Formula, Symmetry, Case, Functional, Remark, Result
CdMgS₂, "P4̄m2, No. 115", "Mg vacancy diffusion, ion charge: 2, path: the easiest", ML-HSE06 on a learned potential's paths, -, migration barrier Em 1.08 eV
AuAl₂ (111)–single-layer Sb₂Te₃ interface, -, -, ML-r2SCAN+rVV10 with HSE06 band edges, this method failed a lab check, n-type barrier height -0.37 eV
amorphous P0.8Be0.2O2.2 on 4H-SiC, -, -, ML-r2SCAN with hybrid band edges, a learned potential made the glass; this method failed a lab check, "conduction band offset (CBO, P₀.₈Be₀.₂O₂.₂ minus 4H-SiC) 4.55 eV"
MgNiOsF₆, "C2, No. 5", -, ML-r2SCAN+U, -, enthalpy of formation -2.39 eV per atom
Y₄Fe₈Co₉Ag₃, "P2/m, No. 10", -, ML-r2SCAN, -, plasma frequency ωp 3.33 eV
Hf7Co3, P63mc, (10-10) surface, ML-r2SCAN, -, work function φ 3.63 eV
Ti2IrMn, F-43m, -, ML-r2SCAN, -, shear modulus of elasticity 107 GPa
PdMnO2F2, P2/c, -, ML-r2SCAN+U and HSE06, -, static k value 12.1